Predictions of a model fitted to DFT for known or invented materials (not first-principles results).

We ran ML-r2SCAN+rVV10 with HSE06 band edges on the HfN (100)–PdSe₂ monolayer interface (remark: this method failed a lab check) and found that its electron barrier is 1.00 eV.
We ran ML-hybrid DFT (HSE06) on tetragonal BaSr₃Ga₂Cu₆Ni₄O₁₈ in P4/nmm, no. 129 and found that its predicted band gap is 0.00 eV.